Surrogate-model predictions

ML-r²SCAN+rVV10 run on P-3m1 Ag2F(01-11) on Fm-3m NbN(100) finished: work of separation = 2.1 J/m²
ML-r²SCAN+rVV10 run on tetragonal TiAl(101)/HfO₂(001) [Pbca] (remark: this method failed a lab check: work of separation) finished: work of separation = 2.16 J/m²
ML-r²SCAN+rVV10 run on interface between Sr(001) and BaO-ended cubic perovskite-type BaTiO₃(001) (remark: this method failed a lab check: a work of adhesion's change between two substrates) finished: work of separation = 0.42 J/m²
ML-r²SCAN+rVV10 run on cubic ScNiSb(110)/half-Heusler TaRuSb(110) finished: work of separation = 3.83 J/m²